Machine-learning estimates for possibly hypothetical materials (not calculations):

film of TbAs(100) (Fm3̄m) on HfO₂(010) (Pbca) | ML-r2SCAN+rVV10 (remark: this method failed a lab check) | interfacial work of separation: 1.50 J m⁻²
Sc8 Ta1 Ti7 (Fm3̄m, cubic), Vac_Sc migration, path: the easiest | ML-r2SCAN on a learned potential's paths | migration barrier Em: 0.65 eV
H1 Sb1 Sr1 Zn1 (201̄) (C2, monoclinic) | ML-r2SCAN+rVV10 | ionisation energy: 4.02 eV
O8 Sr3 V2 (100) (Fddd, orthorhombic) | ML-r²SCAN | ionisation energy: 6.42 eV
amorphous 27.4In₂O₃-30.6SnO₂-29.3MgO-12.7WO₃ (mol%) | ML-r2SCAN+rVV10 (remark: a learned potential made the glass) | formation energy per atom: -2.05 eV per atom
β-(AlₓGa₁₋ₓ)₂O₃ (x = 0.75)/β-AlInₓGa₁₋ₓO₃ (x = 0.5) heterojunction, (010) orientation, at the in-plane lattice constant of β-Ga₂O₃ | an ML model of a dielectric-dependent hybrid + SOC (remark: this method failed a lab check) | electron barrier from β-Al₁.₅Ga₀.₅O₃ into β-AlIn₀.₅Ga₀.₅O₃: -1.44 eV
amorphous Ge37Si12Te41S10 | ML-r2SCAN with HSE06's shift (remark: a learned potential made the glass; this method failed a lab check) | estimated band gap energy by the Tauc method: 0.61 eV
amorphous Si₂₈As₁₃Se₅₉ | ML-HSE06 (remark: a learned potential made the glass) | estimated energy gap excluding band tails: 2.76 eV
amorphous HfO₂ with a crystalline Ti₃AlOs₄ metal gate | ML-r²SCAN (remark: a learned potential made the glass) | unrelaxed interfacial separation energy per unit area: 3.36 J m⁻²
Co9 La2 O22 Pb1 Te3 (C2/c, monoclinic) | ML-r2SCAN+U (remark: without LO-TO splitting) | highest-frequency Γ mode without LO–TO splitting: 729 1/cm
As1 Bi1 S6 Ti1 (R3, rhombohedral) | ML-r²SCAN | bulk modulus B0: 23.0 GPa
C₆H₄Cl₂O₂Te (P4̄, tetragonal) | ML-HSE06 | estimated Eg: 3.49 eV
amorphous 70.8ZrO₂-12.4La₂O₃-16.9SiO₂ (mol%) | ML-r2SCAN+rVV10 (remark: a learned potential made the glass) | material density: 5.27 g/cm^3
β-Al0.75In0.5Ga0.75O3/β-Al0.25In0.5Ga1.25O3 on β-Ga2O3(−201) | an ML model of a dielectric-dependent hybrid + SOC (remark: this method failed a lab check) | hole barrier from β-Al₀.₇₅In₀.₅Ga₀.₇₅O₃ into β-Al₀.₂₅In₀.₅Ga₁.₂₅O₃: -0.09 eV
In₀.₅Ga₀.₅As₀.₉₃₇₅Sb₀.₀₆₂₅/In₀.₅Al₀.₅As₀.₅Sb₀.₅ heterojunction, (001) orientation, at the in-plane lattice constant of InAs | ML-HSE06 + SOC (remark: this method failed a lab check) | electron barrier from In₀.₅Ga₀.₅As₀.₉₃₇₅Sb₀.₀₆₂₅ into In₀.₅Al₀.₅As₀.₅Sb₀.₅: 0.82 eV
GeO₂(110) (rutile type) covered by Ag(001) | ML-r2SCAN+rVV10 (remark: this method failed a lab check) | interfacial work of separation: 1.14 J m⁻²